Estimated by a model fitted to DFT

film of CrO2(100) (P4_2/mnm) on PbS(110) (Fm-3m) by ML-r²SCAN+rVV10 (remark: this method failed a lab check: work of separation) => work of interfacial separation 1.1 J/m2
TiAl(101) on In2O3(110) (bixbyite structure) by ML-r²SCAN+rVV10 (remark: this method failed a lab check: a work of adhesion's change between two substrates) => work of separation (WoS) 3 J/m2
film of Ba3V2O8(01-12) (R-3m) on CaZrO3(100) (Pnma) by ML-r²SCAN+rVV10 => work of interfacial separation 1.2 J/m2
film of Co2Si(101) (Pnma) on RuB2(100) (Pmmn) by ML-r²SCAN+rVV10 => work of interfacial separation 4.6 J/m2
film of Zn(0001) (P6_3/mmc) on TaTe2(20-1) (C2/m) by ML-r²SCAN+rVV10 => work of interfacial separation 0.7 J/m2
film of NbSi2(0001) (P6_222) on SrCaGe(001) (Pnma) by ML-r²SCAN+rVV10 (remark: this method failed a lab check: work of separation) => work of interfacial separation 1.6 J/m2
film of NdCd(111) (Pm-3m) on Be2C(111) (Fm-3m) by ML-r²SCAN+rVV10 (remark: this method failed a lab check: work of separation) => work of interfacial separation 1.4 J/m2
film of Ti5Se4(100) (I4/m) on SrPd5(11-21) (P6/mmm) by ML-r²SCAN+rVV10 => work of interfacial separation 1.9 J/m2
R-3 BaSnF6(11-20) on R-3m RbSmS2(0001) by ML-r²SCAN+rVV10 => work of interfacial separation 0.3 J/m2
interface between Ni(111) and BaO-terminated cubic perovskite-structured BaZrO3(001) by ML-r²SCAN+rVV10 (remark: this method failed a lab check: a work of adhesion's change between two substrates) => work of separation (WoS) 1 J/m2
film of Co2B(101) (I4/mcm) on Ni3B(001) (Pnma) by ML-r²SCAN+rVV10 => work of interfacial separation 5.3 J/m2
film of Nb5Se4(100) (I4/m) on Ta2N(10-10) (P-31m) by ML-r²SCAN+rVV10 => work of interfacial separation 1.5 J/m2
film of Ag(100) (Fm-3m) on HfO2(100) (Pca2_1) by ML-r²SCAN+rVV10 (remark: this method failed a lab check: work of separation) => work of interfacial separation 0.7 J/m2
film of CdF2(110) (Fm-3m) on LaCrO3(100) (Pnma) by ML-r²SCAN+rVV10 => work of interfacial separation 1.8 J/m2
interface between Re(0001) and zircon-structured HfSiO4(100) by ML-r²SCAN+rVV10 (remark: this method failed a lab check: a work of adhesion's change between two substrates) => work of separation (WoS) 1 J/m2
Fm-3m Cu(111) on P63/mmc Hf2S(10-10) by ML-r²SCAN+rVV10 => work of interfacial separation 2.5 J/m2
film of MgAs4(101) (P4_12_12) on KCuO2(010) (Cmcm) by ML-r²SCAN+rVV10 => work of interfacial separation 0.8 J/m2
film of Ag2BaSnS4(001) (I222) on CdUO4(010) (Cmmm) by ML-r²SCAN+rVV10 => work of interfacial separation 0.5 J/m2
film of Au(110) (Fm-3m) on Cr5B3(112) (I4/mcm) by ML-r²SCAN+rVV10 => work of interfacial separation 3.4 J/m2
film of Mo2N(001) (I4_1/amd) on Zr3AlN(001) (Cmcm) by ML-r²SCAN+rVV10 => work of interfacial separation 3.5 J/m2
film of MgAg(100) (Pm-3m) on ZrAl3(001) (I4/mmm) by ML-r²SCAN+rVV10 => work of interfacial separation 2.1 J/m2
interface between Cr(110) and rock salt-structured HfC(110) by ML-r²SCAN+rVV10 (remark: this method has passed no lab check, and failed one on pairs that react) => work of separation (WoS) 4.8 J/m2
film of NaI(100) (Fm-3m) on YCuS2(100) (Pnma) by ML-r²SCAN+rVV10 => work of interfacial separation 0.3 J/m2
C2/m AlNbO4(110) on I4/mcm Ba3SiO5(112) by ML-r²SCAN+rVV10 => work of interfacial separation 1.1 J/m2
I41/amd Sn(100) on Cmcm ScGe(111) by ML-r²SCAN+rVV10 => work of interfacial separation 1.3 J/m2
film of YGa2(0001) (P6/mmm) on TmIn3(111) (Pm-3m) by ML-r²SCAN+rVV10 => work of interfacial separation 2.1 J/m2
Fm-3m Ni(100) on Cmcm BaZnOS(011) by ML-r²SCAN+rVV10 (remark: this method failed a lab check: work of separation) => work of interfacial separation 1.6 J/m2
P-3m1 MgO2H2(0001) on P21/c La2Si2O7(011) by ML-r²SCAN+rVV10 => work of interfacial separation 0.8 J/m2
I41/amd Zr9S2(001) on P41212 SiO2(001) by ML-r²SCAN+rVV10 (remark: this method failed a lab check: work of separation) => work of interfacial separation 3.2 J/m2
film of NbAu2(10-10) (P6/mmm) on YSi2(10-10) (P6/mmm) by ML-r²SCAN+rVV10 => work of interfacial separation 3.8 J/m2
film of DyH2(110) (Fm-3m) on AgBr(110) (Fm-3m) by ML-r²SCAN+rVV10 (remark: this method failed a lab check: work of separation) => work of interfacial separation 1.4 J/m2